A fitted model's guesses for real and hypothetical materials (not first-principles results):

## B2 Sc1 in P6/mmm, #191, paired B-on-Sc and Sc-on-B antisites, charge: 0
ML-r²SCAN results
total energy change on exchanging the positions of two nearby atoms: 11.5 eV

## ZnPa2O6 in Pbcn, Pa and Zn on each other's sites, charge: 0
ML-r²SCAN results
total energy change on exchanging the positions of two nearby atoms: 1.3 eV

## Ni1 P1 Ti4 in P4/mcc, #124, paired Ni-on-Ti and Ti-on-Ni antisites, charge: 0
ML-r²SCAN results
total energy change on exchanging the positions of two nearby atoms: 1.6 eV

## Mg2IrSn in F-43m, Ir and Mg on each other's sites, charge: 0
ML-r²SCAN results
total energy change on exchanging the positions of two nearby atoms: 1.6 eV

## Fe4 O9 Sc2 in Pbam, #55, paired Sc-on-Fe and Fe-on-Sc antisites, charge: 0
ML-r2SCAN+U results
total energy change on exchanging the positions of two nearby atoms: 0.5 eV

## Ho1 Nb1 O4 in C2/c, #15, paired Ho-on-Nb and Nb-on-Ho antisites, charge: 0
ML-r²SCAN results
total energy change on exchanging the positions of two nearby atoms: 2.3 eV

## GaNbO2 in P63/mmc, Ga and O on each other's sites, charge: 0
ML-r²SCAN results
total energy change on exchanging the positions of two nearby atoms: 5.5 eV

## C1 Cr3 Ga1 in Pm-3m, #221, paired Cr-on-Ga and Ga-on-Cr antisites, charge: 0
ML-r²SCAN results
total energy change on exchanging the positions of two nearby atoms: 2.4 eV

## Co2 O3 S3 V2 in R-3, #148, paired Co-on-V and V-on-Co antisites, charge: 0
ML-r2SCAN+U results
total energy change on exchanging the positions of two nearby atoms: 1.2 eV

## Be4AlHC2O in P63mc, #186, paired C-on-Al and Al-on-C antisites, charge: 0
ML-r²SCAN results
total energy change on exchanging the positions of two nearby atoms: 8.1 eV

## LaMgSbO in P4/nmm, Sb and Mg on each other's sites, charge: 0
ML-r²SCAN results
total energy change on exchanging the positions of two nearby atoms: 4.9 eV

## B8 C3 Cr2 La2 Nd2 in I4/mmm, #139, paired Cr-on-La and La-on-Cr antisites, charge: 0
ML-r²SCAN results
total energy change on exchanging the positions of two nearby atoms: 5.1 eV

## Be12 Cr1 in I4/mmm, #139, paired Be-on-Cr and Cr-on-Be antisites, charge: 0
ML-r²SCAN results
total energy change on exchanging the positions of two nearby atoms: 2.2 eV

## Mg3 Pt1 in Fm-3m, #225, paired Pt-on-Mg and Mg-on-Pt antisites, charge: 0
ML-r²SCAN results
total energy change on exchanging the positions of two nearby atoms: 2.1 eV

## C1 P2 Zr4 in P-62m, #189, paired C-on-P and P-on-C antisites, charge: 0
ML-r²SCAN results
total energy change on exchanging the positions of two nearby atoms: 2.0 eV

## ordered Ba1.5Sr1.5Nb2ZnO9 in P-3m1, #164, paired Nb-on-Zn and Zn-on-Nb antisites, charge: 0
ML-r²SCAN results
total energy change on exchanging the positions of two nearby atoms: 1.1 eV

## Gd2 O12 W3 in Pba2, #32, paired Gd-on-W and W-on-Gd antisites, charge: 0
ML-r²SCAN results
total energy change on exchanging the positions of two nearby atoms: 5.4 eV

## Fe1 Ga1 Ru2 in Fm-3m, #225, paired Ga-on-Fe and Fe-on-Ga antisites, charge: 0
ML-r²SCAN results
total energy change on exchanging the positions of two nearby atoms: 0.3 eV

## ordered Cd0.8Mg0.2O in Cm, #8, paired Mg-on-Cd and Cd-on-Mg antisites, charge: 0
ML-r²SCAN results
total energy change on exchanging the positions of two nearby atoms: -0.2 eV

## Bi1 O6 Sr2 Ta1 in C2/m, #12, paired Bi-on-Ta and Ta-on-Bi antisites, charge: 0
ML-r²SCAN results
total energy change on exchanging the positions of two nearby atoms: 0.8 eV

## Ga1 Mn7 in Im-3m, #229, paired Ga-on-Mn and Mn-on-Ga antisites, charge: 0
ML-r²SCAN results
total energy change on exchanging the positions of two nearby atoms: 0.0 eV

## Li2 Pb1 in Cmcm, #63, paired Li-on-Pb and Pb-on-Li antisites, charge: 0
ML-r²SCAN results
total energy change on exchanging the positions of two nearby atoms: 0.9 eV

## La14 Mg1 Sc1 in P4/mmm, #123, paired Sc-on-Mg and Mg-on-Sc antisites, charge: 0
ML-r²SCAN results
total energy change on exchanging the positions of two nearby atoms: -0.1 eV

## LiSbS in P213, Sb and Li on each other's sites, charge: 0
ML-r²SCAN results
total energy change on exchanging the positions of two nearby atoms: 1.7 eV